Values estimated by a neural network for real and hypothetical materials (not calculations).

crystal; symmetry; system; functional; remark; (+/0) defect level above the top of the valence band [eV]
monoclinic SrCuScSe3; P2_1/m; lanthanum dopant on a strontium site (La(Sr)); ML-r2SCAN with HSE06 band edges; further charges may be stable; 1.27
tetragonal AgCuCdSiSe4; I-4; strontium dopant on a silver site (Sr(Ag)); ML-r2SCAN with HSE06 band edges; further charges may be stable; 1.36
Mg2InPN4; Pmn21; C on N's site; ML-r2SCAN with HSE06 band edges; further charges may be stable; 0.65
gittinsite (CaZrSi2O7); -; manganese dopant on a calcium site (Mn(Ca)); ML-r2SCAN with HSE06 band edges; further charges may be stable; 2.01
triclinic K7SrYMo2O12; P-1; oxygen vacancy (V(O)); ML-hybrid DFT (HSE06); further charges may be stable; 3.57
chalcopyrite MgSnP2; -; phosphorus vacancy (V(P)); ML-DD-RSH-CAM; further charges may be stable; 1.00
tetragonal Be2GeSiAs4; I-4; silicon-on-beryllium antisite defect (Si(Be)); ML-hybrid DFT (HSE06); further charges may be stable; 1.26
orthorhombic MnSbSiO8; C222_1; selenium dopant on a silicon site (Se(Si)); ML-r2SCAN+rVV10 with HSE06 band edges; further charges may be stable; 1.47
tetragonal BaSi2Se5; I-42d; hydrogen interstitial (H(i)); ML-DD-RSH-CAM; further charges may be stable; 1.76
cubic ordered Hg0.75Zn0.25Se; P-43m; yttrium dopant on a zinc site (Y(Zn)); ML-hybrid DFT (HSE06); further charges may be stable; 0.43
Cd2ZrTiO6; I4/mmm; O vacancy; ML-DD-RSH-CAM; further charges may be stable; 4.12
In9B3P8N4; P21; interstitial P; ML-hybrid DFT (HSE06); further charges may be stable; 0.69
Ca2NF; Fd-3m; F vacancy; ML-r2SCAN with HSE06 band edges; further charges may be stable; 1.24
monoclinic LaBi3Se6; P2_1/m; oxygen dopant on a bismuth site (O(Bi)); ML-r2SCAN+rVV10 with HSE06 band edges; further charges may be stable; 0.34
CsNdS2; R-3m; interstitial Cs; ML-DD-RSH-CAM; "further charges may be stable; 4f levels left out"; 3.68
monoclinic Cu2HgSiTe2S2; C2; niobium dopant on a copper site (Nb(Cu)); ML-r2SCAN with HSE06 band edges; further charges may be stable; 0.84
cubic ordered Mg0.75Zn0.25O; Pm-3m; aluminum dopant on a magnesium site (Al(Mg)); ML-r2SCAN with HSE06 band edges; further charges may be stable; 4.18
orthorhombic ZnSnWO6; Pbcn; oxygen self-interstitial (O(i)); ML-hybrid DFT (HSE06); further charges may be stable; 1.41
Y3ScO6; Ia-3; Zr on Y's site; ML-DD-RSH-CAM; further charges may be stable; 5.95
orthorhombic K3NbSe4; Pnma; molybdenum dopant on a niobium site (Mo(Nb)); ML-hybrid DFT (HSE06); further charges may be stable; 1.22
InSc3N4; Cm; Si on Sc's site; ML-hybrid DFT (HSE06); further charges may be stable; 2.62
In2SnO5; Cmcm; Ru on Sn's site; ML-r2SCAN with HSE06 band edges; further charges may be stable; 1.88
BaCa2Si3O9; P-1; K on Ba's site; ML-DD-RSH-CAM; further charges may be stable; 1.39
orthorhombic ordered Sr1.5Ca0.5Si; Ibam; strontium self-interstitial (Sr(i)); ML-r2SCAN with HSE06 band edges; further charges may be stable; 0.71
BaAgTeI; P4/nmm; Te vacancy; ML-r2SCAN+rVV10 with HSE06 band edges; further charges may be stable; 0.60
chalcopyrite ZnSiSb2; -; zinc self-interstitial (Zn(i)); ML-hybrid DFT (HSE06); further charges may be stable; 0.64
SiO2; P3221; B on Si's site; ML-hybrid DFT (HSE06); further charges may be stable; 0.17
tetragonal MgGa2GeN4; I-42m; silver dopant on a magnesium site (Ag(Mg)); ML-hybrid DFT (HSE06); further charges may be stable; 0.42
orthorhombic CuGaSeS; I2_12_12_1; zinc dopant on a copper site (Zn(Cu)); ML-r2SCAN with HSE06 band edges; further charges may be stable; 1.72
monoclinic Sr2NbN3; C2/c; molybdenum dopant on a niobium site (Mo(Nb)); ML-r2SCAN with HSE06 band edges; further charges may be stable; 2.54
BaSr2As2; P-3m1; Se on As's site; ML-hybrid DFT (HSE06); further charges may be stable; 1.98
cubic ScNiBi; F-43m; tellurium dopant on a bismuth site (Te(Bi)); ML-hybrid DFT (HSE06); further charges may be stable; 0.22